Calculated results with some random noise added

According to approximate HSE, Mg on Ga's site next to Si on Ga's site in β-Ga2O3 [C2/m] has a binding energy (positive if they attract) (Fermi level at mid-gap) of 0.6 eV. According to approximate HSE, a carbon-on-silicon antisite adjacent to a sulfur substitutional on carbon in 4H-SiC [P6_3mc] (remark: C_Si–S_C can rearrange into a lower defect) has a transition level above valence band (+1/0) of 2.08 eV. According to approximate HSE, a magnesium substitutional on hafnium adjacent to a nitrogen substitutional on oxygen in baddeleyite-type HfO2 (remark: the host may rearrange around N_O(+3)) has a binding energy (positive if they attract) (Mg_Hf(-2) + N_O(+3) → Mg_Hf–N_O(+1)) of 2.83 eV. At the approximate HSE level, an oxygen-on-nitrogen antisite adjacent to an oxygen-on-nitrogen antisite in sinoite (Si2N2O) (remark: the host may rearrange around O_N–O_N(0)) shows a binding energy (positive if they attract) (O_N(-1) + O_N(+1) → O_N–O_N(0)) of 1.69 eV. According to approximate HSE, a lithium substitutional on aluminum adjacent to a magnesium substitutional on aluminum in AlN has a binding energy (positive if they attract) (Li_Al(-2) + Mg_Al(-1) → Li_Al–Mg_Al(-3)) of -1.5 eV. According to approximate r²SCAN, oxygen-vacancy-assisted migration of oxygen-site carbon in rutile SnO2 (net charge 0, unpaired electrons: 2) (remark: At the lowest form or the saddle a carrier is only weakly bound, and spreads over much of the supercell) has a migration barrier (along [0 0 1]) of 2.71 eV. At the approximate HSE level, phosphorus-vacancy-assisted migration of phosphorus-site selenium in InP (doubly positive) (remark: The guest and the vacancy have formal charges of one sign, so they may repel, and be kept together only by the definition) shows a migration barrier (in all three dimensions) of 2.4 eV. According to approximate HSE, a carbon substitutional on sulfur adjacent to a nitrogen substitutional on sulfur in 2H-MoS2 [P6_3/mmc] (remark: C_S–N_S(-3) has its parts in two layers; at or just beyond a band edge in HSE06) has a transition level below conduction band (-1/-3) of -0.38 eV. At the approximate r²SCAN level, diffusion of interstitial beryllium in bixbyite Sc2O3 (doubly positive) shows a migration barrier (in all three dimensions) of 1.43 eV. At the approximate HSE level, a magnesium substitutional on hafnium adjacent to hydrogen at an interstitial site in HfZrO4 [Pc] (ordered alloy structure) shows a binding energy (positive if they attract) (Mg_Hf(-2) + H_i(+1) → Mg_Hf–H_i(-1)) of 0.48 eV. According to approximate HSE, a substitutional aluminum atom adjacent to a substitutional beryllium atom in diamond (C) has a transition level above valence band (0/-1) of 0.8 eV. According to approximate HSE, hydrogen at an interstitial site adjacent to hydrogen at an interstitial site in GaN has a binding energy (positive if they attract) (H_i(-1) + H_i(+1) → H_i–H_i(0)) of 1.73 eV. At the approximate HSE level, a nitrogen substitutional on oxygen adjacent to a silicon substitutional on indium in bixbyite In2O3 (remark: the host may rearrange around N_O–Si_In(+2)) shows a transition level below conduction band (+2/0) of 1.13 eV. At the approximate HSE level, a nitrogen substitutional on oxygen adjacent to a nitrogen substitutional on oxygen in tetragonal GeO2 shows a binding energy (positive if they attract) (N_O(0) + N_O(+3) → N_O–N_O(+3)) of 2.87 eV. According to approximate HSE, a fluorine substitutional on oxygen adjacent to an yttrium substitutional on tin in alpha-SnO (remark: F_O–Y_Sn(+2) has rearranged away from the named sites) has a binding energy (positive if they attract) (F_O(+1) + Y_Sn(+1) → F_O–Y_Sn(+2)) of -0.15 eV. At the approximate HSE level, a tin substitutional on indium adjacent to a vacant arsenic site in CuAu-I ordered InGaAs2 (ordered alloy structure) shows a binding energy (positive if they attract) (Sn_In(+1) + v_As(+1) → Sn_In–v_As(+2)) of 0.3 eV.